Li3As(0001) [P63/mmc]/Ge(100) [Fd-3m] heterojunction by ML-r2SCAN+rVV10 with HSE06 band edges => valence band discontinuity ΔEv (positive if higher in the film) -0.8 eV